Approximate values from a learned model for real and hypothetical materials (not calculations):

formula	space group	method	transverse speed of sound [km s⁻¹]
intermetallic MgPtIn4	I4/mcm, no. 140	ML-DFT-r2SCAN	1.77